Machine-learning estimates for materials that may not exist (not first-principles results).

ML-HSE06 + SOC run on In0.5625Al0.3125Ga0.125Sb/In0.6875Al0.3125Sb on InSb(110) (remark: this method failed a lab check) finished: valence-band offset (In₀.₅₆₂₅Al₀.₃₁₂₅Ga₀.₁₂₅Sb minus In₀.₆₈₇₅Al₀.₃₁₂₅Sb) = 0.03 eV
ML-r2SCAN+U run on trigonal GeNi₂O₁₄Re₂Te in P3̄1c, trigonal finished: hole mass = 8.1 m₀
ML-r2SCAN+rVV10 with HSE06 band edges run on monolayer WSSe (S side down) on Ir(100) (remark: this method failed a lab check) finished: Schottky barrier height for electrons = 0.80 eV
ML-r2SCAN run on hexagonal Zr in P6₃/mmc, hexagonal, dilute limit of Ir doping finished: heat of solution ΔH_sol from the pure element = -0.59 eV
ML-HSE06 run on hexagonal Cd₃GeTe₂ in P6₃/mmc, hexagonal finished: predicted bandgap = 0.13 eV
ML-r2SCAN+rVV10 run on Ir(110)/single-layer ZrSe₂ finished: energy per unit area to separate the interface into unrelaxed slabs = 1.85 J/m2
ML-r2SCAN with HSE06 band edges run on RuGa on GaN(0001) (remark: this method failed a lab check) finished: Schottky barrier height for electrons = 1.02 eV
ML-r2SCAN+rVV10 with HSE06 band edges run on Fd3̄m LaPt₂(110) on a R3̄m KNdS₂(101̄4) substrate (remark: this method failed a lab check; 4f levels left out) finished: Schottky barrier height for electrons = 0.59 eV
ML-r2SCAN run on cubic Ti in Im3̄m, cubic, dilute limit of Fe doping finished: heat of solution ΔH_sol from the pure element = 0.16 eV
ML-r2SCAN with HSE06 band edges run on TiGeO4 in Cmmm, interstitial Li (remark: further charges may be stable) finished: charge-state transition level (+/0) referenced to the VBM = 2.79 eV
ML-r2SCAN+rVV10 run on hexagonal Ho₆RhSb₂ (101̄0) surface in P6̄2m, hexagonal finished: workfunction = 3.24 eV
ML-r2SCAN+rVV10 run on R32 Ni₃S₂(213̄1) on top of Pmc2₁ AlGaN₂(010) [wurtzite (10-10)] (remark: this method failed a lab check) finished: W_sep = 1.42 J/m2
ML-r2SCAN run on V3Ni on amorphous ZrO2 (remark: a learned potential made the glass) finished: work per unit area to separate the interface without relaxation = 3.43 J/m2
ML-r2SCAN+rVV10 with HSE06 band edges run on Pt(001) bonded to LaInO₃(001) (orthorhombic perovskite structure) finished: Schottky barrier height for electrons = 2.11 eV
ML-r2SCAN run on tetragonal Hf₂NbZr in P4/mmm, tetragonal finished: shear modulus G = 35.5 GPa
ML-r2SCAN run on lead in silver at 900 K finished: free energy of grain boundary segregation = -0.27 eV
ML-r2SCAN run on monoclinic ordered Sc₄Si₀.₅Sn₀.₅O₈ in Cc, monoclinic finished: hole mass = 6.4 m₀
ML-r2SCAN run on TiAl₃/ZnTe(001) Schottky junction finished: specific interface energy γi = 1.04 J/m2
ML-r2SCAN+rVV10 with HSE06 band edges run on rhombohedral BaSeTeZn in R3m, rhombohedral, zinc monovacancy (remark: further charges may be stable) finished: charge-state transition level (0/-) referenced to the VBM = 0.36 eV
ML-r2SCAN+rVV10 run on monoclinic C₉H₁₁N₃Se₂W in Cc, monoclinic finished: hole mass = 6.7 m₀
ML-r2SCAN on a learned potential's paths run on hexagonal Fe₅Ge₃ in P6₃/mcm, hexagonal, vacancy-mediated iron self-diffusion, path: the easiest finished: migration barrier Em = 1.08 eV
ML-r2SCAN+rVV10 run on double-layer GeTe (remark: this method failed a lab check) finished: work of separation W_sep = 0.343 J/m2
ML-r2SCAN run on ZrZn₂/In₂AsP(110) Schottky junction finished: specific interface energy γi = 0.12 J/m2
ML-r2SCAN+rVV10 run on P4₂/mnm SnO₂(100) on top of Ia3̄ Lu₂O₃(110) (remark: this method failed a lab check) finished: W_sep = 1.44 J/m2
ML-r2SCAN+rVV10 run on Fm3̄m Li₂Se(110) on top of P4mm BaTiO₃(100) (remark: this method failed a lab check) finished: W_sep = 0.90 J/m2
an ML model of a dielectric-dependent hybrid + SOC run on β-Al₀.₅In₀.₂₅Ga₁.₂₅O₃–β-(AlₓGa₁₋ₓ)₂O₃ (x = 0.375) heterointerface (substrate: β-AlIn₀.₅Ga₀.₅O₃(001)) (remark: this method failed a lab check) finished: valence-band offset (β-Al₀.₅In₀.₂₅Ga₁.₂₅O₃ minus β-Al₀.₇₅Ga₁.₂₅O₃) = 0.10 eV
ML-HSE06 run on triclinic Cs₂K₄Te₆Ti₃ in P1, triclinic finished: predicted bandgap = 1.29 eV
ML-r2SCAN+U+rVV10 and HSE06 run on triclinic F₁₂MnP₂ in P1, triclinic finished: high-frequency relative permittivity = 1.91
ML-r2SCAN run on Ta3P6AtO24 in R3 finished: electron band mass = 6.2 m₀
ML-r2SCANh run on Mg14CdCaO16 in P4/mmm finished: high-frequency relative permittivity = 3.10
ML-r2SCAN+rVV10 run on orthorhombic AlHSSe in Cmc2₁, orthorhombic finished: hole mass = 0.92 m₀